These calculated values have been blurred a little, so none is exact.

We consider the Ga–Sn complex (GaZn–SnZn) in wurtzite OZn (#186), for which the approximate HSE pairing energy (neutral defects, > 0 is attractive) is about -0.02 eV.
Applied to the La–N complex (LaHf–NO) in ordered Hf0.5Zr0.5O2 (#7, ordered alloy), approximate r²SCAN gives the metastable ε(-1/-2) − E_v as 1.30 eV.
The approximate r2SCAN+rVV10 with HSE06 band edges prediction for the conduction band offset (SnS2 relative to HfNI) of monolayer SnS2 stacked on monolayer HfNI is about -0.71 eV.
Applied to TaNi2Ga on 6H-SiC(0001) (remark: this method failed its lab check), approximate r2SCAN with HSE06 band edges gives the Schottky barrier Φ_n as about 0.48 eV.
The approximate r2SCAN+rVV10 with HSE06 band edges functional places the valence band offset (InSe relative to PtTeSe) for monolayer PtTeSe stacked on monolayer InSe (remark: this method failed a lab check: barrier for holes) at about -0.37 eV.
In the case of Ta(i) migration in ordered ferroelectric Hf0.5Zr0.5O2 (#7, net charge +5) (remark: The r2SCAN search in the smaller supercell gave a path whose top lies 0.3 eV above this path's highest saddle in that same cell; r2SCAN's barrier changed by -0.65 eV from the smaller supercell to the larger, so it may not be converged in the cell's size), the migration barrier E_m in the [1 0 -1] direction from approximate HSE is about 2.8 eV.
We consider monolayer Mo0.5W0.5Se2 stacked on monolayer MoTe2 (remark: this method failed a lab check: barrier for holes), for which the approximate r2SCAN+rVV10 with HSE06 band edges valence band offset (MoTe2 relative to Mo0.5W0.5Se2) is about 0.3 eV.
If approximate r2SCAN+rVV10 with HSE06 band edges is used for ZrSe2 monolayer on a NiAl(110) electrode (remark: this method failed a lab check: a barrier's change between two contacts, against spectra), the resulting Schottky barrier Φ_n is about 0.09 eV.
For the valence band offset (Sb2Te3 relative to PtSe2) of monolayer PtSe2 stacked on monolayer Sb2Te3 (remark: this method failed a lab check: barrier for holes), approximate r2SCAN+rVV10 with HSE06 band edges yields 0.16 eV.
Property: segregation energy with respect to a bulk site; system: an atom of gallium inserted among 2 Ti and 8 Si neighbours in a void of the amorphous Ti0.50Si0.50 contact film on Si (sample no. 10, site no. 1); approximate r2SCAN (VASP, relaxed) value: about -0.63 eV.
According to approximate r²SCAN, the ε(-1/-2) − E_v for the Hf–O complex (Hf(Si)–O(i)) in α-quartz O2Si equals 3.10 eV.
Using approximate r²SCAN, we find that the relative energy of the most stable configuration found at 3.94 Å separation (q = -1, closest pair set to zero) for the Al–N complex (AlGa–NO) in GaInO4Zn (#10, ordered alloy) is -0.32 eV.
Question: For ZnTe/Hg0.3125Mg0.6875Se on a (001) ZnTe substrate, what is the valence band offset (ZnTe relative to Hg0.3125Mg0.6875Se) in approximate HSE06 with spin–orbit coupling? Answer: about 1.0 eV.
Modelling substitutional Bi on Ge or Si sites at the Si0.5Ge0.5/Si(110) interface (1.19×10¹⁴ atoms/cm²) (remark: the alloy is an ordered stand-in) with approximate r²SCAN, one finds that the site energy inside Si0.5Ge0.5 with respect to that inside Si is about -0.05 eV.
Approximate HSE predicts the pairing energy (neutral defects, > 0 is attractive) for the Ca–Ga complex (CaAl–GaAl) in alpha-Al2O3 (#167) to be about 0.3 eV.
Checked the approximate PBE0 ε(+4/+3) − E_v for the N–Ti complex (NO–TiHf) in hafnon (HfO4Si) (remark: N_O–Ti_Hf(+4) may not be converged; the host may rearrange around N_O–Ti_Hf(+4)) and got about 1.46 eV.
